Ti₅F₄ (No. 87) / ML-r²SCAN / elastic stiffness constant C44 50.4 GPa
Hf4MnC2Sb (P-6m2) / ML-r²SCAN / elastic stiffness constant C44 90.6 GPa
La₂Ca₃Au₂ (No. 12) / ML-r²SCAN / elastic stiffness constant C44 18.0 GPa
SrMg5Rh7 (Imm2) / ML-r²SCAN / elastic stiffness constant C44 41.1 GPa
AgGa₅Se₄S₄ (No. 111) / ML-r²SCAN / elastic stiffness constant C44 25.5 GPa
IrZr4Ta (I41/amd) / ML-r²SCAN / elastic stiffness constant C44 36.9 GPa
Ta₄Zn₃In (No. 123) / ML-r²SCAN / elastic stiffness constant C44 106.4 GPa
La₆Mg₂₃Sb (No. 225) / ML-r²SCAN / elastic stiffness constant C44 31.5 GPa